Estimates for ideal, clean interfaces

Pbcn Mo2C(101) on Pm-3n V3Sb(111) / ML-predicted r2SCAN+rVV10 / work of separation per unit area: 5.18 J/m²
film of Ti3AlC2(0001) on Cu3PSe4(110) / ML-predicted r2SCAN+rVV10 (remark: this method failed a lab check: work of separation) / work of separation per unit area: 3.36 J/m²
film of Ru(10-10) on cubic CdS(110) / ML-predicted r2SCAN+rVV10 (remark: this method failed a lab check: work of separation) / work of separation per unit area: 2.06 J/m²
film of WC(11-20) on ErMg(110) / ML-predicted r2SCAN+rVV10 / work of separation per unit area: 3.49 J/m²
Pm-3m LaPd3(100) on I4/mmm NbGa3(001) / ML-predicted r2SCAN+rVV10 / work of separation per unit area: 3.49 J/m²
I4/mcm Co2B(101) on Fd-3m ScNi2(100) / ML-predicted r2SCAN+rVV10 / work of separation per unit area: 4.12 J/m²
film of LaMg3(100) on KF(100) / ML-predicted r2SCAN+rVV10 (remark: this method failed a lab check: work of separation) / work of separation per unit area: 0.64 J/m²
film of PtSn(10-11) on hexagonal Co(10-10) / ML-predicted r2SCAN+rVV10 / work of separation per unit area: 3.06 J/m²